Within an ML model of the study of a defect (r²SCAN, against HSE06's band edges), carbon at an interstitial site (C_i) in HoZnPO [P6_3mc] (remark: further charges may be stable) is found to have a defect formation energy (DFE) with EF at the center of the band gap, under defect-favoring growth conditions of 4.11 eV.

A selenium vacancy (V_Se) in KLiZrSe3 [P2_1/m] (in the growth that favours it most) was studied in ML-r²SCAN with HSE06 band edges (remark: further charges may be stable), where its defect formation enthalpy with the Fermi energy at midgap equals 0.35 eV.

Within ML-r²SCAN with HSE06 band edges, hydrogen at an interstitial site (H_i) in spinel MgSc2S4 (in the growth that favours it most) (remark: further charges may be stable) is found to have a defect formation enthalpy with the Fermi energy at midgap of 1.33 eV.

Within an ML model of the study of a defect (r²SCAN+rVV10, against HSE06's band edges), copper replacing aluminum (Cu_Al) in ordered AlSb0.75P0.25 [P-43m] (remark: further charges may be stable) is found to have a defect formation energy (DFE) with EF at the center of the band gap, under defect-favoring growth conditions of 1.57 eV.

Within ML-r²SCAN+rVV10 with HSE06 band edges, palladium replacing cadmium (Pd_Cd) in ordered Mg0.25Cd0.75S [P-43m] (in the growth that favours it most) (remark: further charges may be stable) is found to have a defect formation enthalpy with the Fermi energy at midgap of 1.54 eV.

Within ML-r²SCAN with HSE06 band edges, copper at an interstitial site (Cu_i) in Mg2InPN4 [Pmn2_1] (in the growth that favours it most) (remark: further charges may be stable) is found to have a defect formation enthalpy with the Fermi energy at midgap of 3.07 eV.

Al on Mg's site in MgCd2ZnSe4 [I-4] (in the growth that favours it most) was studied in ML-r²SCAN+rVV10 with HSE06 band edges (remark: further charges may be stable), where its defect formation enthalpy with the Fermi energy at midgap equals -0.56 eV.

Silicon replacing antimony (Si_Sb) in Y7Be3SbO16 [P-1] (in the growth that favours it most) was studied in ML-r²SCAN with HSE06 band edges (remark: further charges may be stable), where its defect formation enthalpy with the Fermi energy at midgap equals 1.13 eV.

Hydrogen at an interstitial site (H_i) in Bi2O2(SO4) [C2/c] was studied in an ML model of the study of a defect (r²SCAN, against HSE06's band edges) (remark: further charges may be stable), where its defect formation energy (DFE) with EF at the center of the band gap, under defect-favoring growth conditions equals 0.71 eV.

Within ML-r²SCAN with HSE06 band edges, an oxygen vacancy (V_O) in TiSi2O6 [Pbca] (in the growth that favours it most) (remark: further charges may be stable) is found to have a defect formation enthalpy with the Fermi energy at midgap of -0.06 eV.

Molybdenum replacing vanadium (Mo_V) in V2O5 [P2_1/m] was studied in an ML model of the study of a defect (r²SCAN+rVV10, against HSE06's band edges, with one trapped carrier's self-interaction removed) (remark: further charges may be stable), where its defect formation energy (DFE) with EF at the center of the band gap, under defect-favoring growth conditions equals -1.09 eV.

Cobalt replacing boron (Co_B) in B2O3 [Cmc2_1] (in the growth that favours it most) was studied in ML-r²SCAN with HSE06 band edges (remark: further charges may be stable), where its defect formation enthalpy with the Fermi energy at midgap equals 0.78 eV.

Within ML-r²SCAN+rVV10 with HSE06 band edges, an arsenic vacancy (V_As) in Ba2CdAs2 [P2/c] (in the growth that favours it most) (remark: further charges may be stable) is found to have a defect formation enthalpy with the Fermi energy at midgap of 1.02 eV.

Within ML-r²SCAN+rVV10 with HSE06 band edges, Mn on Np's site in CuNpTe2 [P21/c] (in the growth that favours it most) (remark: further charges may be stable) is found to have a defect formation enthalpy with the Fermi energy at midgap of 0.57 eV.

Chlorine replacing oxygen (Cl_O) in ordered Sn0.875Ge0.125O2 [Immm] (in the growth that favours it most) was studied in ML-r²SCAN with HSE06 band edges (remark: further charges may be stable), where its defect formation enthalpy with the Fermi energy at midgap equals 1.11 eV.

Within ML-r²SCAN with HSE06 band edges, lithium replacing magnesium (Li_Mg) in Ca3MgSi2O8 [C2/c] (in the growth that favours it most) (remark: further charges may be stable) is found to have a defect formation enthalpy with the Fermi energy at midgap of -0.43 eV.